Surrogate-model predictions

Calculations on the Ga_Si-Cᵢ associate in alpha-quartz silica (space group P3₂21) with ML-hybrid DFT (HSE06) yield an association energy ((Ga_Si-Cᵢ)³⁻ formed from Ga_Si¹⁻ + Cᵢ²⁻, > 0 is attractive) of -1.09 eV.
With ML-estimated DFT (r2SCAN), we obtain for interstitial boron diffusion in magnesium oxide (MgO) (q=+1) a migration barrier of 1.67 eV.
With estimated hybrid DFT (HSE06), we obtain for Fe on Al's site next to Li on Al's site in wurtzite AlN (space group P63mc) an association energy (neutral pair from neutral constituents, > 0 is attractive) of 0.4 eV.
With ML-predicted DFT (r2SCAN), we obtain for interstitial fluorine diffusion in monoclinic alumina (Al₂O₃) (space group C2/m) (θ-phase, q=+1) a migration barrier of 1.29 eV.
With surrogate hybrid DFT (HSE06), we obtain for interstitial sulfur diffusion in cubic silicon carbide (SiC) (space group F4̄3m) (3C, q=-2) a migration barrier of 1.88 eV.
With ML-hybrid DFT (HSE06), we obtain for V_O-mediated Se_O diffusion in cubic yttrium oxide (Y₂O₃) (space group Ia3̄) (bixbyite, q=+2) a migration barrier of 2.11 eV.
With surrogate hybrid DFT (HSE06), we obtain for the F_P-Li_In associate in indium phosphide (InP) an association energy (neutral pair from neutral constituents, > 0 is attractive) of 3.55 eV.
With ML-DFT (r2SCAN), we obtain for interstitial tellurium diffusion in hexagonal molybdenum disulfide (MoS₂) (space group P6₃/mmc) (bulk 2H, q=+1) a migration barrier of 0.88 eV.
With estimated DFT (r2SCAN), we obtain for V_Pt-mediated H_Pt diffusion in platinum (Pt) a migration barrier of 0.49 eV.
Calculations on the Cu_Ca-Ni_Ca associate in α-calcium fluoride with ML-hybrid DFT (HSE06) yield an association energy ((Cu_Ca-Ni_Ca)²⁺ formed from Cu_Ca¹⁺ + Ni_Ca¹⁺, > 0 is attractive) of 0.23 eV.
With ML-predicted DFT (r2SCAN), we obtain for V_C-mediated As_C diffusion in cubic titanium carbide (TiC) (space group Fm3̄m) (rock-salt) a migration barrier of 4.59 eV.
Calculations on the Crᵢ-Liᵢ associate in silicon (Si) with ML-hybrid DFT (HSE06) (remark: shallow levels aren't counted) yield a (2+/1+) double donor level below the conduction band of 0.51 eV.
Calculations on the Ca_Zn-Ta_Zn associate in monoclinic IGZO (InGaZnO₄) (space group P2/m) (long-range-ordered alloy) with ML-predicted hybrid DFT (HSE06) yield an association energy (E_F at the VBM, > 0 is attractive) of 0.09 eV.
With surrogate hybrid DFT (HSE06), we obtain for the Be_Ge-Zn_Ge associate in hexagonal germanium dioxide (remark: shallow levels aren't counted) a (1−/2−) double acceptor level above the valence band of 2.98 eV.
Calculations on the Te_C-Hᵢ associate in diamond (carbon) with ML-estimated hybrid DFT (HSE06) yield an association energy ((Te_C-Hᵢ)¹⁻ formed from Te_C⁰ + Hᵢ¹⁻, > 0 is attractive) of 0.83 eV.
With ML-predicted hybrid DFT (HSE06), we obtain for the Cl_O-Cuᵢ associate in rutile titanium dioxide an association energy ((Cl_O-Cuᵢ)⁵⁺ formed from Cl_O³⁺ + Cuᵢ²⁺, > 0 is attractive) of -0.18 eV.
Calculations on the Cu_Zr-In_Zr associate in monoclinic zirconia with ML-predicted hybrid DFT (HSE06) yield an association energy (E_F at midgap, > 0 is attractive) of -0.1 eV.
Calculations on the As_O-Zn_Sn associate in α-tin monoxide (space group P4/nmm) with ML-estimated hybrid DFT (HSE06) yield an association energy (E_F at the VBM, > 0 is attractive) of 0.9 eV.
With estimated hybrid DFT (HSE06), we obtain for Nb on Sc's site next to interstitial Na in cubic Sc2O3 (space group Ia-3) (remark: shallow levels aren't counted) a (3+/2+) triple donor level above the valence band of 3.49 eV.
Calculations on Fe on B's site next to a vacancy of N in h-BN (space group P63/mmc) with surrogate hybrid DFT (HSE06) yield an association energy (neutral pair from neutral constituents, > 0 is attractive) of 4.53 eV.
With estimated hybrid DFT (HSE06), we obtain for the C_O-Crᵢ associate in rutile tin dioxide (space group P4₂/mnm) an association energy ((C_O-Crᵢ)⁴⁺ formed from C_O²⁺ + Crᵢ²⁺, > 0 is attractive) of -0.33 eV.
Calculations on interstitial hafnium diffusion in hexagonal tungsten diselenide (WSe₂) (space group P6₃/mmc) (bulk 2H, q=0) with surrogate DFT (r2SCAN) yield a migration barrier of 1.76 eV.
With estimated hybrid DFT (HSE06), we obtain for a complex of carbon replacing oxygen and the vanadium interstitial in monoclinic hafnium oxide (remark: shallow levels aren't counted) a (7+/6+) transition level above the valence band of 1.71 eV.
Calculations on the Fᵢ-Mnᵢ associate in bixbyite indium oxide with estimated hybrid DFT (HSE06) (remark: shallow levels aren't counted) yield a (2+/1+) double donor level above the valence band of 1.59 eV.